Surrogate-model predictions for known or invented materials.

ML-r²SCAN gives rhombohedral Pt2NbMg3 (R-3) an incompressibility K of 119 GPa. ML-HSE06 gives S on F's site in BF3 (P63/m) (remark: further charges may be stable) a (+/0) charge transition level below the CBM of 6.5 eV. ML-r²SCAN+rVV10 predicts that CaIn2P2(0001)/triclinic HfZrO4(001) [baddeleyite (001)] has a shortest nearest-neighbour distance across the interface of 2.1 Å. ML-r²SCAN gives orthorhombic LaCdO3 (Pnma) a 633 nm reflectance of 16 %. ML-r²SCAN+rVV10 gives orthorhombic La5RuSn2 (Pbam) an ε″ (interband, 1 eV) of 27. ML-r²SCAN predicts that Ca3Mg3Pd2Au (R3m) has a hyperbolic window width of 0.00 eV. ML-r²SCAN gives orthorhombic Li7Sr2CuN4 (Imm2) a C12 of 31 GPa. ML-r²SCAN predicts that rhombohedral Y3Ni8Pd (R3m) has a transport spin polarization Pt of 4 %. ML-r²SCAN+rVV10 gives triclinic Cr12H11BrF2O2 (P-1) an energy separation between the two highest valence bands of 0.04 eV. ML-r²SCAN+rVV10 predicts that Ga(111)/YIr2(111) has a work function difference (Ga minus YIr2) of 0.8 eV. ML-r²SCAN predicts that orthorhombic SrZnSnSe4 (Fdd2) (temperature: 300 K) has a 4ph percentage of the scattering rate of heat-carrying modes of 8. ML-r²SCAN predicts that tetragonal MgTaAl8Rh10 (P4/mmm) has a C12 of 133 GPa. ML-r²SCAN gives cubic Ti4Fe2Pd5Rh5 (F-43m) a ħω_p (intraband, unscreened) of 2.9 eV. ML-r²SCAN shifted to the HSE06 gap predicts that monoclinic Ca4Mg(CN2)4F2 (P21/c) has a direct contribution to the absorption coefficient at 589 nm of 0 per μm. ML-r²SCAN+rVV10 gives orthorhombic As2O2(SO4) (P21212) an effective mass of electrons along the crystallographic c axis of 1.8 m_0. ML-r²SCAN gives orthorhombic Sr2LaZn3 (Cmmm) a wavelength of the dip in R(λ) of 653 nm.